Surrogate-model predictions

When Pm-3m TmAu(100) on P4/mbm Hf3Si2(100) is calculated with ML-predicted r2SCAN+rVV10, the ideal work of separation is 3.51 J m-2.

When P63/mmc Cr2AlC(10-10) on R-3m Y2C(10-14) is calculated with ML-predicted r2SCAN+rVV10, the ideal work of separation is 1.95 J m-2.

When hexagonal WN(10-10) on top of orthorhombic PtGe2(101) is calculated with ML-predicted r2SCAN+rVV10, the ideal work of separation is 1.3 J m-2.

When zircon-type CaCrO4(100) on top of hexagonal CaAgP(10-10) is calculated with ML-predicted r2SCAN+rVV10, the ideal work of separation is 1.02 J m-2.

When full-Heusler Co2FeAl(110) on top of marcasite-type NiSb2(110) is calculated with ML-predicted r2SCAN+rVV10, the ideal work of separation is 2.89 J m-2.

We ran ML-predicted r2SCAN+rVV10 on cubic pyrochlore Ca2Nb2O7(110) on top of monoclinic ScTaO4(110) and found that its ideal work of separation is 1.08 J m-2.

When cubic LaMg2(111) on top of orthorhombic CoB(001) is calculated with ML-predicted r2SCAN+rVV10, the ideal work of separation is 3.8 J m-2.

When Amm2 BaTiO3(100) on Fd-3m ZnGa2O4(100) is calculated with ML-predicted r2SCAN+rVV10, the ideal work of separation is 2.03 J m-2.